{"compound": "GeAs2O7", "space_group": "C2", "method": "ML-DFT-r2SCAN", "total (electronic + ionic) dielectric constant": 8.4}
{"compound": "Ca2ZnTeAs", "space_group": "C2/c", "method": "ML-r2SCAN and r2SCAN+rVV10", "total (electronic + ionic) dielectric constant": 16.5}
{"compound": "gadolinium oxytelluride", "space_group": "I4/mmm", "method": "ML-DFT-r2SCAN", "total (electronic + ionic) dielectric constant": 24.5}
{"compound": "C5H11O6P", "space_group": "P-1", "method": "ML-r2SCANh", "total (electronic + ionic) dielectric constant": 3.74}
{"compound": "Ba2YBiO6", "space_group": "R-3", "method": "ML-DFT-r2SCAN", "total (electronic + ionic) dielectric constant": 23.8}
{"compound": "RbK2PdF5", "space_group": "P4/mbm", "method": "ML-DFT-r2SCAN", "total (electronic + ionic) dielectric constant": 6.8}
{"compound": "RbSrNbO4", "space_group": "Cccm", "method": "ML-DFT-r2SCAN", "total (electronic + ionic) dielectric constant": 18.4}
{"compound": "Sr2SiS4", "space_group": "P21", "method": "ML-r2SCAN and r2SCAN+rVV10", "total (electronic + ionic) dielectric constant": 11.4}
{"compound": "BaBi3O4SeI", "space_group": "Pmn21", "method": "ML-DFT-r2SCAN", "total (electronic + ionic) dielectric constant": 36.2}
{"compound": "yttrium titanium tantalate", "space_group": "P312", "method": "ML-r2SCAN+U, with HSE06's ε∞", "total (electronic + ionic) dielectric constant": 35.6}
{"compound": "RbTi3TaO9", "space_group": "P-6c2", "method": "ML-DFT-r2SCAN", "total (electronic + ionic) dielectric constant": 32.0}
{"compound": "Ba3SrCu8Sn4S16", "space_group": "P21/c", "method": "ML-DFT-r2SCAN", "total (electronic + ionic) dielectric constant": 13.4}
{"compound": "BaHfBi3As7O20", "space_group": "P212121", "method": "ML-DFT-r2SCAN", "total (electronic + ionic) dielectric constant": 13.8}
{"compound": "KPb2Cl5", "space_group": "I4/mcm", "method": "ML-r2SCAN and r2SCAN+rVV10", "total (electronic + ionic) dielectric constant": 27.5}
{"compound": "BaHf(BO3)2", "space_group": "R-3", "method": "ML-DFT-r2SCAN", "total (electronic + ionic) dielectric constant": 12.8}
{"compound": "Ca2SbCl", "space_group": "R-3m", "method": "ML-HSEsol", "total (electronic + ionic) dielectric constant": 13.8}
{"compound": "Mg4In2Te2S5", "space_group": "P4/mbm", "method": "ML-HSEsol", "total (electronic + ionic) dielectric constant": 9.6}
{"compound": "Y6TeW2O18", "space_group": "C2/c", "method": "ML-DFT-r2SCAN", "total (electronic + ionic) dielectric constant": 18.8}
{"compound": "Fr4OsO4", "space_group": "P21/m", "method": "ML-r2SCAN and r2SCAN+rVV10", "total (electronic + ionic) dielectric constant": 10.3}
{"compound": "GaCoSe3", "space_group": "R-3", "method": "ML-r2SCAN and r2SCAN+rVV10", "total (electronic + ionic) dielectric constant": 20.9}
{"compound": "Li6In2Sn3Se9S3", "space_group": "C2221", "method": "ML-DFT-r2SCAN", "total (electronic + ionic) dielectric constant": 8.2}
{"compound": "SrV4B4TeO16", "space_group": "P21", "method": "ML-r2SCAN+U and HSE06", "total (electronic + ionic) dielectric constant": 9.9}
{"compound": "Zn3SnTe2F6", "space_group": "C2", "method": "ML-DFT-r2SCAN", "total (electronic + ionic) dielectric constant": 11.0}
{"compound": "LuIn3Mo3WO24", "space_group": "C2/m", "method": "ML-DFT-r2SCAN", "total (electronic + ionic) dielectric constant": 8.2}